Properties predicted by machine learning for materials that may not exist (not calculations)

ML-r2SCAN+rVV10 gives the TaS2–ZrS2 monolayer interface a Wad (unrelaxed) of 0.3 J/m^2. ML-r2SCAN+rVV10 gives the Hf(0001)–InSe monolayer interface a Wad (unrelaxed) of 4.6 J/m^2. ML-r2SCAN+rVV10 predicts that the TaN(100)–MoS2 monolayer interface has a Wad (unrelaxed) of 1.6 J/m^2. ML-r2SCAN+rVV10 predicts that the TiTe2–α-In2Se3 monolayer (octahedral In down) interface has a Wad (unrelaxed) of 0.3 J/m^2. ML-r2SCAN+rVV10 gives monolayer MoS2 on Zn(0001) a Wad (unrelaxed) of 0.5 J/m^2. ML-r2SCAN+rVV10 predicts that the HfTe2–HfSe2 monolayer interface has a Wad (unrelaxed) of 0.2 J/m^2. ML-r2SCAN+rVV10 predicts that monolayer MoSe2 on RuO2(110) has a Wad (unrelaxed) of 0.4 J/m^2. ML-r2SCAN+rVV10 predicts that the Pt3Sn(111)–GaTe monolayer interface has a Wad (unrelaxed) of 0.9 J/m^2. ML-r2SCAN+rVV10 gives the Ta(111)–ZrS2 monolayer interface a Wad (unrelaxed) of 3.0 J/m^2. ML-r2SCAN+rVV10 gives monolayer ZrS2 on Hf(0001) a Wad (unrelaxed) of 3.2 J/m^2. ML-r2SCAN+rVV10 predicts that the Mo(111)–WSe2 monolayer interface has a Wad (unrelaxed) of 1.3 J/m^2. ML-r2SCAN+rVV10 predicts that the Pd(111)–GaSe monolayer interface has a Wad (unrelaxed) of 1.1 J/m^2.